Surrogate-model predictions

Compound	Theory	Remark	Work of separation [J/m²]
P-6m2 TaN(10-11) on P212121 BaGeO3(001)	estimated r²SCAN+rVV10	this method failed a lab check: work of separation	1.5
film of orthorhombic ScGe (111) on hexagonal Ti3AlC2 (0001)	estimated r²SCAN+rVV10	-	3.3
film of hexagonal MoN (10-10) on hexagonal MoC (10-10)	estimated r²SCAN+rVV10	-	4.3
Ag (001)/Li2O (111)	estimated r²SCAN+rVV10	this method failed a lab check: a work of adhesion's change between two substrates	0.7
film of hexagonal Er (10-11) on cubic CaF2 (111)	estimated r²SCAN+rVV10	this method failed a lab check: work of separation	0.9
film of cubic Cu3Au (100) on cubic TiW (111) [bcc (111)]	estimated r²SCAN+rVV10	-	4.1
film of hexagonal NiSb (10-10) on orthorhombic Ge2ON2 (100)	estimated r²SCAN+rVV10	this method failed a lab check: work of separation	1.7
film of orthorhombic CsS (010) on tetragonal MgSb2O6 (101)	estimated r²SCAN+rVV10	-	0.7